Approximate values from a learned model for materials that may not exist.

## Cmcm ZrSi2(001) on Pnnm InS(010)
ML-r2SCAN+rVV10 results
remark: this method failed a lab check
work of separation: 1.4 J m⁻²

## cubic GaAs (111)B covered by tetragonal MoSi2 (110), lattice match 3
ML-r2SCAN+rVV10 results
remark: this method failed a lab check
work of separation: 1.9 J m⁻²

## cubic Si (110) covered by tetragonal BaHfN2 (001)
ML-r2SCAN+rVV10 results
remark: this method failed a lab check
work of separation: 0.7 J m⁻²

## orthorhombic CdP2 (100) covered by cubic Ge (100)
ML-r2SCAN+rVV10 results
remark: this method failed a lab check
work of separation: 1.0 J m⁻²

## R-3c AlF3(01-12) on Pmc21 ScAlN2(010) [wurtzite (10-10)]
ML-r2SCAN+rVV10 results
remark: this method failed a lab check
work of separation: 1.1 J m⁻²

## monoclinic Nb6C5 (110) covered by cubic CaS (100)
ML-r2SCAN+rVV10 results
remark: this method failed a lab check
work of separation: 1.4 J m⁻²

## I4/mmm In(101) on I-43d Cu15Si4(110)
ML-r2SCAN+rVV10 results
remark: this method failed a lab check
work of separation: 2.1 J m⁻²

## tetragonal Bi2O2Te (101) covered by orthorhombic SrCO3 (100)
ML-r2SCAN+rVV10 results
remark: this method failed a lab check
work of separation: 0.5 J m⁻²

## I4/mmm ZrH2(101) on R32 Ga7Te10(01-12)
ML-r2SCAN+rVV10 results
remark: this method failed a lab check
work of separation: 1.1 J m⁻²

## Fm-3m HoS(100) on R-3m Sc2C(0001)
ML-r2SCAN+rVV10 results
remark: this method failed a lab check
work of separation: 1.7 J m⁻²

## P-3m1 Ba3MgNb2O9(01-11) on Pnma Ca2Ge(100)
ML-r2SCAN+rVV10 results
remark: this method failed a lab check
work of separation: 1.9 J m⁻²

## orthorhombic Ta3N5 (001) covered by orthorhombic Ca2Al2O5 (010), lattice match 3
ML-r2SCAN+rVV10 results
remark: this method failed a lab check
work of separation: 2.1 J m⁻²

## tetragonal PbBrF (001) covered by tetragonal Ti5Te4 (110)
ML-r2SCAN+rVV10 results
remark: this method failed a lab check
work of separation: 0.3 J m⁻²

## hexagonal BeO (11-20) covered by hexagonal YSi2 (10-10)
ML-r2SCAN+rVV10 results
remark: this method failed a lab check
work of separation: 0.4 J m⁻²

## Pm-3n W(110) on Fm-3m Pd(111)
ML-r2SCAN+rVV10 results
remark: this method failed a lab check
work of separation: 5.4 J m⁻²

## cubic AlAs (111)A covered by tetragonal Sn (100)
ML-r2SCAN+rVV10 results
remark: this method failed a lab check
work of separation: 1.0 J m⁻²

## F-43m BN(110) on P-3m1 La2O3(0001)
ML-r2SCAN+rVV10 results
remark: this method failed a lab check
work of separation: 1.4 J m⁻²

## orthorhombic RuB2 (100) covered by rhombohedral LaCuO2 (01-12)
ML-r2SCAN+rVV10 results
remark: this method failed a lab check
work of separation: 1.7 J m⁻²

## rhombohedral MoB2 (10-14) covered by cubic ThN (111)
ML-r2SCAN+rVV10 results
remark: this method failed a lab check
work of separation: 3.7 J m⁻²

## tetragonal In (001) covered by cubic VFeSb (100)
ML-r2SCAN+rVV10 results
remark: this method failed a lab check
work of separation: 2.0 J m⁻²

## trigonal MgAl2C2 (0001) covered by cubic Au (111)
ML-r2SCAN+rVV10 results
remark: this method failed a lab check
work of separation: 1.5 J m⁻²

## cubic HfN (100) covered by tetragonal SnO2 (101)
ML-r2SCAN+rVV10 results
remark: this method failed a lab check
work of separation: 3.8 J m⁻²

## trigonal SiO2 (10-11) covered by cubic Co2MnSi (110), lattice match 2
ML-r2SCAN+rVV10 results
remark: this method failed a lab check
work of separation: 2.1 J m⁻²

## tetragonal Zr2Si (001) covered by cubic Na (111)
ML-r2SCAN+rVV10 results
remark: this method failed a lab check
work of separation: 1.2 J m⁻²